# Values estimated by a neural network for materials that may not exist (not simulated directly)

[ML-DFT-r2SCAN] tetragonal ULiCsF8 (space group I-4): hole effective mass mp* = 23 m0
[ML-r2SCAN with HSE06 band edges] LaSn3 in contact with GaAs (001) (remark: this method failed a lab check): n-type Schottky barrier height = 0.4 eV
[ML-DFT-r2SCAN] trigonal Pt7IrRh4 (space group P-3m1): predicted band-gap energy = 0.0 eV
[ML-DFT-r2SCAN] tetragonal SnBiLu2 (space group P4/nmm): intrinsic resistivity at 300 K = 35 uOhm cm
[ML-r2SCAN with HSE06 band edges] monoclinic MoMgCu2SeS3 (space group Cm), Li-for-Mg substitution (Li_Mg) (remark: further charges may be stable): (0/−) thermodynamic transition level above the valence band edge = 0.2 eV
[ML-r2SCAN+rVV10] Sb(0001) on LiF(110) (rock salt structure) (remark: this method failed a lab check): work of separation = 0.2 J/m²
[ML-DFT-r2SCAN] orthorhombic Sn2Te3 (space group Pnma): αV/3 at 300 K = 17 ppm/°C
[ML-r2SCAN+rVV10] amorphous Ta0.68Hf0.26Si0.06O2.34 (remark: a learned potential made the glass): Young modulus = 99 GPa
[ML-DFT-r2SCAN] tetragonal CuGa2Nb (space group P4/mmm), (114) surface plane: electron work function = 4.4 eV
[ML-r2SCAN+rVV10] amorphous As22Ge19Se59 (remark: a learned potential made the glass): Young modulus = 16 GPa
[ML-r2SCAN+rVV10 with HSE06 band edges] tetragonal BaTiO3 (110) deposited on BaZrN2 (001): valence band discontinuity ΔEv (positive if higher in BaTiO3) = -2.9 eV
[ML-DFT-HSE06] rhombohedral VAl7O12 (space group R3): electronic contribution to the dielectric constant = 3.3
[ML-DFT-r2SCAN] tetragonal WAg2O4 (space group P-4m2): me* = 0.7 m0
[ML-DFT-r2SCAN] hexagonal Be3W (space group P63/mmc), (0001) surface plane: electron work function = 5.1 eV
[ML-DFT-r2SCAN] trigonal Nb3C2HS (space group P-3m1): plasma energy ħω_p = 4.0 eV
[ML-DFT-r2SCAN] rhombohedral Pt9Sc7Ca3 (space group R3m), Pt_Sc + Sc_Pt antisite pair, charge: 0: energy required to interchange two atoms on nearby lattice sites = 2.2 eV